# Output of a DFT surrogate

Gd2S3O12(010) surface [C2/c, No. 15]
functional: ML-r2SCAN
filled surface-state position with respect to the VB maximum: 0.29 eV

YAM (Al2Y4O9), (010)-oriented surface
functional: ML-r2SCAN
filled surface-state position with respect to the VB maximum: 0.9 eV

BaMn3VF11 [C2], (100) surface
functional: ML-r2SCAN+U
filled surface-state position with respect to the VB maximum: 0.24 eV

YAuO3 [Pbcm], (100) surface
functional: ML-r2SCAN
filled surface-state position with respect to the VB maximum: 0.37 eV

HfTi2O5 [Pmmn], (010) surface
functional: ML-r2SCAN
filled surface-state position with respect to the VB maximum: 0.26 eV

CuTeO3F2(10-1) surface [P2_1/m, No. 11]
functional: ML-r2SCAN
filled surface-state position with respect to the VB maximum: 0.16 eV

SrFe2(Sb2O7)2 [P-1], (100) surface
functional: ML-r2SCAN+U
filled surface-state position with respect to the VB maximum: 0.9 eV

Pa2HfBaO8(101) surface [C2/m, No. 12]
functional: ML-r2SCAN
filled surface-state position with respect to the VB maximum: 0.26 eV